Surrogate-model predictions

{"compound": "Immm V3B4(110) on Pm-3m ScPd3(110)", "method": "ML-predicted r²SCAN+rVV10", "separation work [J/m2]": 3.6}
{"compound": "cubic Si (100)/trigonal HfSe2 (0001)", "method": "ML-predicted r²SCAN+rVV10", "separation work [J/m2]": 0.4}
{"compound": "Pm-3n V3Sn(111) on Pm-3n Mo3Ge(111)", "method": "ML-predicted r²SCAN+rVV10", "separation work [J/m2]": 5.8}
{"compound": "tetragonal CrO2 (110)/cubic ScPt3 (110)", "method": "ML-predicted r²SCAN+rVV10", "separation work [J/m2]": 2.4}